Throughout this document, values are a machine-learned model's estimates of what the named functional would produce, not calculations or measurements. Some random noise has been added.

[estimated r2SCAN] The bulk-to-interface segregation energy for interstitial N at the boundary between Si(001) and a film of Nb (remark: an idealized interface) is about -2.4 eV.
Property: pair binding strength (energy by which the neutral pair lies below its separate neutral constituents); system: the nearest-neighbour configuration of the Ti_i defect and Se on the O sublattice in hexagonal La2O3; estimated HSE06 value: 0.4 eV.
The estimated r2SCAN result for the best-site segregation energy of a single Be atom replacing Si at the plane of contact between Pt and SiGe(110) (remark: an idealized interface) is -0.9 eV.
Estimated HSE06 predicts the overall binding energy for a cluster of one Se and two N substituted next to a vacancy in silicon (remark: all defects neutral) to be 7.3 eV.
Density functional theory with estimated r2SCAN puts the segregation energy (negative when the best interface site is more stable than a site inside the semiconductor) for the HfRh3 (relaxed from COD 1537856)/Si(110) heterointerface hosting Al at a site normally held by Si (remark: an idealized interface) at -2.2 eV.
